Surrogate-model predictions for real and hypothetical materials (not simulated directly).

Crystal  Space group  Case  Method  Remark  Result
RhGe2  C2/m  -  ML-r2SCAN+rVV10  -  formation energy -0.33 eV/atom
amorphous (Al2O3)0.274(SiO2)0.484(TiO2)0.242  -  -  ML-r2SCAN meta-GGA  a learned potential made the glass  estimated gap with tail states 3.10 eV
FrK2TlCuCl14  I4/m  -  ML-r2SCAN+rVV10  -  bulk modulus 15.2 GPa
CoNiIrSi6  Imm2  -  ML-r2SCAN meta-GGA  -  estimated band gap 0.00 eV
Ni8N  Fm-3m  -  ML-r2SCAN meta-GGA  -  plasma frequency 3.23 eV
amorphous Al43Hf42Sc15 oxide  -  -  ML-r2SCAN meta-GGA  a learned potential made the glass  static dielectric constant 14.8
Y2O(10-14)  R-3m  -  ML-r2SCAN meta-GGA  -  surface energy 0.90 J/m2
HfSiO4(110) grown on HfS2(0001)  -  -  ML-r2SCAN+rVV10  this method failed a lab check  work of separation 0.25 J/m²
BaSi7N10  Pc  K substituting for Ba (K_Ba)  ML-HSE06 hybrid DFT  further charges may be stable  transition level above valence band (0/-1) 0.71 eV
VN(100) grown on LaMg2(111)  -  -  ML-r2SCAN+rVV10  this method failed a lab check  work of separation 2.01 J/m²
Sb(0001) on Ni2Si(210) (Co2Si structure)  -  -  ML-r2SCAN+rVV10  this method failed a lab check  work of separation 1.30 J/m²
Mo3Ge2N2  P-6m2  -  ML-r2SCAN meta-GGA  -  estimated band gap 0.00 eV
amorphous Si13Te87  -  -  ML-HSE06 hybrid DFT  a learned potential made the glass  estimated gap without tail states 1.32 eV
Nb4CN3  Pm-3m  (110) surface  ML-r2SCAN meta-GGA  -  work function 3.37 eV
Ba5Si6  Cmmm  neutral vacancy on the Ba sublattice (V_Ba), barium chemical potential at its upper limit  ML-r2SCAN meta-GGA  -  formation energy 1.73 eV
Sr2Au2BiP(20-21)  P-6m2  -  an ML model of the study of adsorption in HSE06+D4 (starting from r2SCAN's structures)  -  adsorption energy of O by HSE06+D4 -0.23 eV
Na3Pb5Bi  P-62m  -  ML-r2SCAN meta-GGA  -  bulk modulus 29.2 GPa
MgS0.5625Se0.4375/GaAs0.9375P0.0625 on GaAs(110)  -  -  ML-HSE06 + spin-orbit coupling  this method failed a lab check  hole barrier from the first layer into the second -2.12 eV
ordered Mg0.5Zn0.5S  P-4m2  N substituting for S (N_S)  ML-HSE06 hybrid DFT  further charges may be stable  transition level above valence band (0/-1) 0.90 eV
Fr9ZnH15Pt2  P-1  temperature: 300  ML-r2SCAN+rVV10  -  mean lattice thermal conductivity with one isotope of each element at 300 K by the Boltzmann equation in r2SCAN 0.52 W/(m K)
CsHf4Zr2N7(10-17)  R-3m  -  ML-r2SCAN meta-GGA  -  surface energy 1.19 J/m2
TbTa2Pd9  P4/mmm  -  ML-r2SCAN meta-GGA  -  formation energy -0.55 eV/atom
Ba2Sr(BO3)2  R-3m  at 300 K  ML-r2SCAN meta-GGA  -  isotopically pure lattice thermal conductivity 1.36 W/(m K)
CsS(101) grown on Ru(0001), fit 4  -  -  ML-r2SCAN+rVV10  this method failed a lab check  work of separation 1.32 J/m²